Estimated by a model fitted to DFT

ML-estimated HSE06 run on GaSb (gallium antimonide), Si(i) diffusion, q=+2 finished: migration barrier = 1 eV
surrogate r2SCAN run on cubic C (#227), diffusion of C-site Cr via C vacancies, diamond-cubic, q=+1 finished: migration barrier = 8.11 eV
ML-estimated r2SCAN run on HfO2 (P21/c), Pd migration by the interstitial mechanism, monoclinic, charge 0 finished: migration barrier = 2.34 eV
ML-predicted r2SCAN run on monoclinic Al2O3 (aluminum oxide) (#12), Pd(i) diffusion, θ-phase, q=+1 finished: migration barrier = 0.36 eV
estimated r2SCAN run on ZnTe (zinc telluride), Ti(i) diffusion, q=0 finished: migration barrier = 0.79 eV
ML-estimated r2SCAN run on GaN (gallium nitride), Fe(i) diffusion, q=+3 finished: migration barrier = 1.47 eV
surrogate r2SCAN run on AlAs (aluminum arsenide), Co(i) diffusion, q=-1 finished: migration barrier = 0.63 eV
ML-predicted r2SCAN run on ZnSe (F-43m), Fe migration by the interstitial mechanism, zinc-blende, charge +3 finished: migration barrier = 0.86 eV